the InAlSb (25% In)/InAlAs (75% In) heterojunction, pseudomorphic on GaSb(001) was studied in ML-HSE06 + SOC (remark: this method failed a lab check), where its barrier height for electrons going from In$_{0.25}$Al$_{0.75}$Sb to In$_{0.75}$Al$_{0.25}$As equals -1.08 eV.
the ZnCdSe (37.5% Zn)/AlSb heterojunction, pseudomorphic on GaAs(001) was studied in ML-HSE06 + SOC (remark: this method failed a lab check), where its barrier height for electrons going from Zn$_{0.375}$Cd$_{0.625}$Se to AlSb equals 0.51 eV.
the In$_{0.75}$Al$_{0.125}$Ga$_{0.125}$P/InAlP (37.5% In) heterojunction, pseudomorphic on GaAs(001) was studied in ML-HSE06 + SOC (remark: this method failed a lab check), where its barrier height for electrons going from In$_{0.75}$Al$_{0.125}$Ga$_{0.125}$P to In$_{0.375}$Al$_{0.625}$P equals 0.00 eV.
the InAs/In$_{0.25}$Ga$_{0.75}$As$_{0.8125}$Sb$_{0.1875}$ heterojunction, pseudomorphic on InP$_{0.875}$Sb$_{0.125}$(001) was studied in ML-HSE06 + SOC (remark: this method failed a lab check), where its barrier height for electrons going from InAs to In$_{0.25}$Ga$_{0.75}$As$_{0.8125}$Sb$_{0.1875}$ equals 0.23 eV.